* C8H11NO3S2 [P-1]: ML-DD-RSH-CAM estimated band-gap energy 5.44 eV
* amorphous Al76Ge24 oxide: ML-r2SCAN+rVV10 (remark: a learned potential made the glass) material density 3.65 g/cc
* S6 Sb3 Sc1 [R-3m], neutral V_Sc, Sc-rich limit: ML-r2SCAN+rVV10 formation enthalpy 7.01 eV
* scheelite-type PbWO₄(001)–RuAl(110) interface: ML-r2SCAN+rVV10 with HSE06 band edges electron Schottky barrier 1.53 eV
* ZnPt/a-Al₂O₃: ML-DFT-r2SCAN (remark: a learned potential made the glass) work of adhesion W_ad for rigid separation 1.29 J/m²
* Fe1 La1 N1 [P2/c], (10-1) slab: ML-r2SCAN+rVV10 WF 2.69 eV
* LiHf2N3 [P63/mmc], (10-10) surface: ML-DFT-r2SCAN ionization potential 4.51 eV
* amorphous Nb54Zn25S21 oxide: ML-r2SCAN+rVV10 (remark: a learned potential made the glass) energy of formation from the elements -2.46 eV/atom
* a-GeO₂-ZnO-MgO (30 mol% ZnO and 9 mol% MgO, balance GeO₂): ML-r2SCAN+rVV10 (remark: a learned potential made the glass) energy of formation from the elements -1.80 eV/atom
* a-Sr₀.₈₁Si₀.₁₉OxNy (N/(N+O) = 0.5): ML-r2SCAN with HSE06's shift (remark: a learned potential made the glass; this method failed a lab check) estimated Tauc gap energy E_T 2.64 eV
* Bi1 K1 Nb1 O6 Rb1 [Pc]: ML-DFT-HSE06 estimated band-gap energy 2.08 eV
* ZnO(0001) with a SnP₃ overlayer: ML-r2SCAN with HSE06 band edges (remark: this method failed a lab check) electron Schottky barrier -0.32 eV
* amorphous W52Zr39Y9 oxide: ML-r2SCAN+rVV10 (remark: a learned potential made the glass) energy of formation from the elements -2.84 eV/atom
* Ge8 La1 Ta5 V5 [P4₂mc]: ML-PBEsol + spin-orbit coupling bulk resistivity at room temperature 88 μΩ·cm
* a-As₅Ga₉Ge₈Se₇₈: ML-DFT-r2SCAN (remark: a learned potential made the glass) dielectric constant κ (static) 9.8
* In0.0625Al0.5625Ga0.375N/Mg0.125Zn0.875O on ZnO(10−10): ML-HSE06 + spin-orbit coupling (remark: this method failed a lab check) band offset VBM(In₀.₀₆₂₅Al₀.₅₆₂₅Ga₀.₃₇₅N) − VBM(Mg₀.₁₂₅Zn₀.₈₇₅O) -0.19 eV